monoclinic AgInZrTe3 [No. 11] was studied in ML-r²SCAN+rVV10, where its predicted band gap equals 0.1 eV.
monoclinic TaON(111) covered by hexagonal MoS2(0001) was studied in ML-r²SCAN+rVV10 with HSE06 band edges, where its VBM of MoS2 relative to TaON equals 1.4 eV.
Interstitial H in Ag2S [Cmcm] was studied in an ML model of the study of a defect (r²SCAN, against HSE06's band edges) (remark: further charges may be stable), where its ΔH_f of the defect at E_F = E_VBM + E_g/2 in its most favorable growth limit equals 1.4 eV.
Within an ML model of a dielectric-dependent hybrid with spin–orbit coupling, the Y0.5Bi0.5GaO3–LaScO3 heterointerface, (001) orientation, at the in-plane lattice constant of CaHfO3 (remark: this method failed a lab check) is found to have a VBM of Y0.5Bi0.5GaO3 relative to LaScO3 of 0.8 eV.